According to ML-r²SCAN+rVV10 with HSE06 band edges, monoclinic Zn₃Mo₂O₉(001) on an orthorhombic LiC(011) substrate has a valence offset (film less substrate) of -0.30 eV.
According to ML-r²SCAN+rVV10 with HSE06 band edges, cubic CoO(100) on a cubic Cs₂TeCl₆(111) substrate has a valence offset (film less substrate) of 1.70 eV.